Estimated by a model fitted to DFT

Compound  Symmetry  System  Method  Result
ZB gallium arsenide  -  Si-for-Ga substitution paired with an interstitial Li atom  surrogate DFT-HSE06  binding energy E_b (Si_Ga^{•} + Li_i^{•} ⇌ (Si_Ga–Li_i)^{••}, > 0 is attractive) -0.38 eV
hexagonal La2O3  P-3m1  P on La's site next to a vacancy of O  ML-DFT-HSE06  binding energy E_b (P_La^{×} + Vac_O^{×} ⇌ (P_La–Vac_O)^{×}, > 0 is attractive) 0.71 eV
monoclinic HfO2  P21/c  interstitial Cu next to interstitial Cu  estimated DFT-HSE06  binding energy E_b (E_F at the CBM, > 0 is attractive) 0.46 eV
alpha-alumina  R-3c  C-for-O substitution paired with an interstitial Na atom  estimated DFT-HSE06  binding energy E_b (E_F at midgap, > 0 is attractive) 0.98 eV